Estimates, from a fitted model

ML-estimated volume per atom [Å³]:
Ga8Mn4Th 16.05
Th2AsN2 20.4
Pu2Ir7 16.93
K3U3Ge2O13 15.94
Na3ThTl2 27.9
Li2PuBr4O2 23.1
UPb3S6 25.2
Rb1.2Tl0.8U2Cr2O17 17.79
UMg4Al8 19.30
Pu31Cu20 22.0
CsUBrO3 23.7
ThH2SeO6 12.68
Rb2Th2B12O23F6 13.13
Cs2O20Ta4U3 16.43
ThIr4P4 15.87
Li2U2Cr3O16 14.52
Rb5(PO4)U 25.9
Na2Y2UAs2O12 14.26
KUH3MoO8 14.08
AuGeNp 21.0
ErU2Ge2 22.9
Th0.99Hf0.01O2 14.57
K2U2TiO8F2 16.06
U2Hf4O 20.2